Estimates from a network trained on simulations for materials that may not exist (not simulated directly):

Within ML-DFT (r2SCAN), WTc4CoIr2 in Amm2 is found to have an imaginary part of the interband dielectric function at 1.25 eV of 52.1. Within ML-r2SCAN+U, BiIr2PtO8 (bismuth iridium platinum oxide) in No. 65 is found to have an imaginary part of the interband dielectric function at 1.25 eV of 7.2. Within ML-DFT (r2SCAN), Sc2Pd3PtGa2 intermetallic in No. 156 is found to have an imaginary part of the interband dielectric function at 1.25 eV of 16.6. Within ML-DFT (r2SCAN), Hf3Pt12Ag in P4/mmm is found to have an imaginary part of the interband dielectric function at 1.25 eV of 21.9. Within ML-DFT (r2SCAN), Sr2Mg4Ge3Ti in No. 31 is found to have an imaginary part of the interband dielectric function at 1.25 eV of 13.7. Nb2Ti3C4 (niobium titanium carbide) in No. 12 was studied in ML-DFT (r2SCAN), where its imaginary part of the interband dielectric function at 1.25 eV equals 24.7. TmZnSi in P63/mmc was studied in ML-DFT (r2SCAN), where its imaginary part of the interband dielectric function at 1.25 eV equals 16.8. Within ML-DFT (r2SCAN), Ti2WO (titanium tungsten oxide) in No. 123 is found to have an imaginary part of the interband dielectric function at 1.25 eV of 31.8. Ba2InAl3 intermetallic in No. 8 was studied in ML-DFT (r2SCAN), where its imaginary part of the interband dielectric function at 1.25 eV equals 25.2. Within ML-DFT (r2SCAN), HfMg5Si in P4/mmm is found to have an imaginary part of the interband dielectric function at 1.25 eV of 25.6. Within ML-DFT (r2SCAN), Pd2AlGe (palladium aluminum germanide) in No. 187 is found to have an imaginary part of the interband dielectric function at 1.25 eV of 15.3. CaPdGaGe2 (calcium palladium gallium germanide) in No. 119 was studied in ML-DFT (r2SCAN), where its imaginary part of the interband dielectric function at 1.25 eV equals 22.6. Cu3SeS2 in No. 10 was studied in ML-r2SCAN+rVV10, where its imaginary part of the interband dielectric function at 1.25 eV equals 6.1. Within ML-DFT (r2SCAN), GaCuTe2Pd3Rh in No. 146 is found to have an imaginary part of the interband dielectric function at 1.25 eV of 23.2. Within ML-DFT (r2SCAN), Ni3RhZn8 intermetallic in No. 160 is found to have an imaginary part of the interband dielectric function at 1.25 eV of 26.3. Ti9In6Ag5Se19 (titanium indium silver selenide) in No. 99 was studied in ML-r2SCAN+rVV10, where its imaginary part of the interband dielectric function at 1.25 eV equals 12.4. Sr2PdCoGe2 (strontium palladium cobalt germanide) in No. 72 was studied in ML-r2SCAN+rVV10, where its imaginary part of the interband dielectric function at 1.25 eV equals 18.8. Within ML-DFT (r2SCAN), NiPdTe2 in P-1 is found to have an imaginary part of the interband dielectric function at 1.25 eV of 27.8. La4IrSSe2 in No. 10 was studied in ML-r2SCAN+rVV10, where its imaginary part of the interband dielectric function at 1.25 eV equals 5.58. CuPt5 intermetallic in No. 123 was studied in ML-DFT (r2SCAN), where its imaginary part of the interband dielectric function at 1.25 eV equals 36.1. V2CoNi intermetallic in No. 123 was studied in ML-DFT (r2SCAN), where its imaginary part of the interband dielectric function at 1.25 eV equals 37.6. Within ML-DFT (r2SCAN), Cu2Te3Zn7 in No. 10 is found to have an imaginary part of the interband dielectric function at 1.25 eV of 13.0. Within ML-DFT (r2SCAN), LaCr13BMo3Ru2Pb2 in No. 115 is found to have an imaginary part of the interband dielectric function at 1.25 eV of 41.5. Within ML-DFT (r2SCAN), Si3Ni10P3 in No. 81 is found to have an imaginary part of the interband dielectric function at 1.25 eV of 29.8. Hf2Ir5Al intermetallic in No. 10 was studied in ML-DFT (r2SCAN), where its imaginary part of the interband dielectric function at 1.25 eV equals 26.6. Within ML-DFT (r2SCAN), Ag7Pd in Fm-3m is found to have an imaginary part of the interband dielectric function at 1.25 eV of 7.4. Ba4Ca3Ag2Pt3C4 in No. 186 was studied in ML-DFT (r2SCAN), where its imaginary part of the interband dielectric function at 1.25 eV equals 13.0. Within ML-r2SCAN+rVV10, MnAsTe4 in No. 10 is found to have an imaginary part of the interband dielectric function at 1.25 eV of 21.7. Within ML-DFT (r2SCAN), Sr2Ni4MnP3 (strontium nickel manganese phosphide) in No. 125 is found to have an imaginary part of the interband dielectric function at 1.25 eV of 19.0. Within ML-DFT (r2SCAN), SrPt11Al intermetallic in No. 47 is found to have an imaginary part of the interband dielectric function at 1.25 eV of 39.5. SrPtGa3 intermetallic in No. 107 was studied in ML-DFT (r2SCAN), where its imaginary part of the interband dielectric function at 1.25 eV equals 36.9. Within ML-DFT (r2SCAN), HfNiZn11 in C2/m is found to have an imaginary part of the interband dielectric function at 1.25 eV of 30.0.